Estimates, from a fitted model

ML-estimated high-frequency relative permittivity:
NdNbS4 is 9
K3ZnF5 is 2.0
Co1.83Mg0.55Nb1.45O6.39 (Fd-3m) is 4.7
RbSc(SO4)2 is 2.6
GeCr2S4 is 11
RbFe(WO4)2 is 3.5
Cs2Sn4HgCl12 is 3.7
Ba2In3AsO9 is 3.5
KGe2As3 (C2/c) is 10
Ti3N4 is 13
K3FeCl6 is 2.9
CdFe2Te4 is 12
Ba2H8IrO8 is 3.2
NP is 5.6
Ca3MgNb2O9 is 4.2
ZnNiTeS is 12
AlB2O4 is 2.8
CdCu2Ge2S5 is 7.2
dibromine trioxide is 4.1
NbTl3Se4 is 7.8
Al0.44In0.56N is 5.2
SrLaInO4 is 4.1
Hf0.41Ti0.59PbO3 is 5.8
CsS4 is 3.9
Rb7Sn3ClBr18 is 3.1
Cu2AgBr4Cl is 5.5
GaN0.999S0.001 is 5.1
thallium(III) bromide is 4.9
La2Ga2P2O11 is 3.3
YLuMnAs2O5 is 5.1
KNb3S8 is 7.8
Li2W3Se3O16 is 4.2